Surrogate-model predictions

At the ML-predicted r2SCAN+rVV10 level, P4/nmm HfSiS(001) on P42/nmc ZrO2(100) (remark: this method failed a lab check: work of separation) shows a work of separation (WoS) of 0.8 J/m^2.
At the ML-predicted r2SCAN+rVV10 level, Ti3AlC2(0001) on a PtIn2(111) substrate shows a work of separation (WoS) of 2.9 J/m^2.
According to ML-predicted r2SCAN+rVV10, Cu3Sn(001) on a MgB2(0001) substrate has a work of separation (WoS) of 2.5 J/m^2.
At the ML-predicted r2SCAN+rVV10 level, TiSi2(010) [Fddd] on a MgB2(10-11) substrate shows a work of separation (WoS) of 2.5 J/m^2.
According to ML-predicted r2SCAN+rVV10, NaCl(100) on a CuPN2(110) substrate has a work of separation (WoS) of 0.4 J/m^2.
According to ML-predicted r2SCAN+rVV10, P6/mmm ThNi2(10-10) on Pm-3m LaSn3(110) has a work of separation (WoS) of 3.1 J/m^2.
According to ML-predicted r2SCAN+rVV10, CaS(100) on a La2O2S(01-11) substrate has a work of separation (WoS) of 1 J/m^2.
At the ML-predicted r2SCAN+rVV10 level, R-3 Ba2BiSbO6(0001) on 4H SiC(0001)A shows a work of separation (WoS) of 2.4 J/m^2.